Approximate values from a learned model for real and hypothetical materials.

ML-DFT (r2SCAN) run on Li3Sr2C6S6P6F in P63/m, hexagonal, evaluated at temperature T = 300 K finished: isotope-pure lattice thermal conductivity (LTC) = 1.16 W/(m K)
ML-r²SCAN+rVV10 run on Fm-3m Pt(111) on I4/mmm CaO2(001) (remark: this method failed a lab check) finished: work of separation = 1.14 J/m^2
ML-r²SCAN with HSE06 band edges run on gadolinium bismuth oxide (GdBi3O6) in Pnna, orthorhombic, Bi_Gd defect (remark: further charges may be stable) finished: acceptor ionization energy (0/-1) = 2.79 eV
ML-r²SCAN+rVV10 with HSE06 band edges run on Fm-3m Pt(110) on Pnma GdAlO3(001) (remark: this method failed a lab check; 4f levels left out) finished: n-type Schottky barrier = 4.29 eV
ML-r²SCAN+rVV10 on a learned potential's paths run on Cu2ScGaS4 in I-4, Sc migration by the vacancy mechanism, charge: 3, path: the easiest finished: migration barrier Em = 0.95 eV
ML-HSE06+D3 run on NaGaO2 in R-3m finished: estimated band gap Eg = 5.20 eV
ML-r²SCAN+rVV10 run on Ir(100) contact to ML GeSe finished: unrelaxed work of separation W_sep = 3.39 J/m^2
ML-hybrid DFT (HSE06) run on amorphous Si-Al-La-Ti-O (cation ratio Si:Al:La:Ti = 35:33:27:5) (remark: a learned potential made the glass) finished: estimated Eg (with band tails) = 5.11 eV
ML-r²SCAN with hybrid band edges run on Ge7Sn covered by a-Al2O3 (remark: a learned potential made the glass; this method failed a lab check) finished: conduction band discontinuity ΔEc (positive if higher in Al2O3) = 3.14 eV
ML-r²SCAN with HSE06's shift run on amorphous Ga37Si30Zn20W13 oxide (remark: a learned potential made the glass; this method failed a lab check) finished: estimated Tauc gap = 4.46 eV
ML-r²SCAN+rVV10 run on amorphous aluminum-selenium-oxygen-hydrogen (7 at.% Al, 37 at.% Se, 10 at.% O and 46 at.% H, density 1.895 g/cm³) (remark: a learned potential made the glass) finished: formation energy = -0.49 eV per atom
ML-DFT (r2SCAN) run on a-HfSiO4 with a MnSi metal gate, with 7 interfacial O atoms per nm² (remark: a learned potential made the glass; this method failed a lab check) finished: metal gate effective work function = 4.99 eV
ML-DFT (r2SCAN) run on CsPb26Se26F in Fm-3m, cubic, evaluated at temperature T = 300 K finished: isotope-pure lattice thermal conductivity (LTC) = 0.71 W/(m K)
ML-r²SCAN+rVV10 run on TaB(010)/orthorhombic perovskite BaTiO3(100) stack (remark: this method failed a lab check) finished: work of separation = 3.36 J/m^2
ML-DFT (r2SCAN) run on platinum thallium germanide (Pt5TlGe) in P4/mmm, tetragonal, (103) slab finished: r2SCAN Ead(OOH) = 3.44 eV
ML-DFT (r2SCAN) run on GaB2N3 in Cmc21, orthorhombic finished: static dielectric constant κ = 9.5
ML-DFT (r2SCAN) run on L12 CoPt3, Vac_Pt (q = 0) defect, Pt-rich conditions finished: defect formation energy = 1.43 eV
ML-DFT (r2SCAN) run on La4Ni3 in I-43d finished: B0 = 49.5 GPa
ML-r²SCAN with HSE06 band edges run on MnWO3F2 in Cmcm, F vacancy (remark: further charges may be stable) finished: (+1/0) CTL above the VBM = 3.03 eV
ML-DFT (r2SCAN) run on amorphous Ge3Se87Te10 (remark: a learned potential made the glass) finished: static relative permittivity εr = 10.4
ML-r²SCAN+rVV10 run on Ta2PtS6 homobilayer (remark: this method failed a lab check) finished: work of separation = 0.342 J/m^2
ML-DFT (r2SCAN) run on CaNiMgIrO6 in Pc, monoclinic, evaluated at temperature T = 300 K finished: isotope-pure lattice thermal conductivity (LTC) = 5.1 W/(m K)
ML-r²SCAN+U run on MnCr2PtO8 in Cmm2 finished: estimated band gap Eg = 0.00 eV
ML-DFT (r2SCAN) run on lanthanum platinum germanide (La2Pt6Ge) in C2/m, monoclinic finished: estimated band gap Eg = 0.00 eV